## amorphous La26Si27Ta24Zr23 oxide
ML-r2SCAN+rVV10 results
remark: a learned potential made the glass
density: 5.62 g/cm³

## Sr₂YSi₉ (P4/mmm)
ML-r²SCAN results
bulk modulus: 74 GPa